Estimated by a model fitted to DFT

When Li(110) on InTaO4(−111) (wolframite structure) is calculated with surrogate r²SCAN+rVV10 (remark: this method failed a lab check: a work of adhesion's change between two substrates), the work of separation is 2.51 J/m².
When P6/mmm BaAg$_{5}$(0001) grown on Pnma LaYO$_{3}$(110) is calculated with surrogate r²SCAN+rVV10 (remark: this method failed a lab check: work of separation), the work of separation is 1.22 J/m².
We ran surrogate r²SCAN+rVV10 on P63/mcm Y5Si3(10-10) on R-3m MoB2(10-11) and found that its work of separation is 4.02 J/m².
We ran surrogate r²SCAN+rVV10 on Fm$\bar{3}$m Th(100) grown on P6/mmm ScB$_{2}$(11$\bar{2}$0) and found that its work of separation is 3.36 J/m².
When P4/mcc NbTe4(111) on R-3m MgB9N(0001) is calculated with surrogate r²SCAN+rVV10 (remark: this method failed a lab check: work of separation), the work of separation is 1.52 J/m².
We ran surrogate r²SCAN+rVV10 on lithium cobalt oxide (0001)/barium magnesium niobate (0001) and found that its work of separation is 2.15 J/m².
We ran surrogate r²SCAN+rVV10 on C2/m MnPS3(001) on P-3m1 Ba5Nb4O15(0001) and found that its work of separation is 0.38 J/m².
We ran surrogate r²SCAN+rVV10 on Fd$\bar{3}$m ScNi$_{2}$(110) grown on P6$_{3}$/mmc Ti$_{2}$AlC(0001) and found that its work of separation is 4.39 J/m².
When Pnma Pd$_{3}$B(110) grown on Fddd InOF(011) is calculated with surrogate r²SCAN+rVV10 (remark: this method failed a lab check: work of separation), the work of separation is 1.37 J/m².
We ran surrogate r²SCAN+rVV10 on Fm$\bar{3}$m Al(100) grown on P4/mmm NbRu(101) and found that its work of separation is 3.63 J/m².
When Pnma CaH2(100) on I4/mmm Ba2HfS4(001) is calculated with surrogate r²SCAN+rVV10, the work of separation is 0.52 J/m².
We ran surrogate r²SCAN+rVV10 on Im$\bar{3}$m Li(111) grown on Fm$\bar{3}$m BaF$_{2}$(111) (remark: this method failed a lab check: work of separation) and found that its work of separation is 0.7 J/m².